Values estimated by a neural network for real and hypothetical materials:

Formula & Symmetry & Case & Method & Remark & Result \\
\hline
Y10In2OS7 & P4/mbm & - & ML-PBEsol & - & estimated band gap 0.00 eV \\
NiGaF5 & C2/c & - & ML-r²SCAN+U & without LO-TO splitting & ω_max(Γ) 639 cm^-1 \\
β-Ga1.25Al0.75O3/β-Al1.5In0.25Ga0.25O3 interface, strained to β-In0.5Ga1.5O3 (010) & - & - & an ML model of a dielectric-dependent hybrid with spin–orbit coupling & this method failed a lab check & hole barrier from β-Al0.75Ga1.25O3 into β-Al1.5In0.25Ga0.25O3 0.25 eV \\
VAlGa & I4mm & - & ML-r²SCAN & - & B_0 121 GPa \\
omega-Hf & - & dilute-limit Ge incorporation & ML-r²SCAN & - & heat of solution with respect to the pure elemental solute -0.61 eV \\
film of TiPdGe on GaN(10-10) & - & - & ML-r²SCAN with HSE06 band edges & this method failed a lab check & n-type Schottky barrier height 0.69 eV \\
Mg3B6C8 & C2/c & - & ML-r²SCAN & - & mean linear CTE at 300 K 4.2 ppm/°C \\
CeTh3Si2C2 & I-4m2 & - & ML-r²SCAN & - & estimated band gap 0.00 eV \\
bilayer of Al2Ge4O11 & - & - & ML-r²SCAN+rVV10 & this method failed a lab check & interlayer separation energy 0.335 J m-2 \\
Ba2ZrTiO6 & Fm-3m & O migration by the vacancy mechanism, charge: -2, path: the easiest & ML-HSE06 on a learned potential's paths & - & migration energy 0.65 eV \\
cubic LaPt2(100)/orthorhombic Sr2Ge(100) contact & - & - & ML-r²SCAN+rVV10 with HSE06 band edges & this method failed a lab check & n-type Schottky barrier height 0.29 eV \\
a-SiN0.075 (ρ = 2.431 g/cm³) & - & - & ML-r²SCAN+rVV10 & a learned potential made the glass & E_form 0.15 eV per atom \\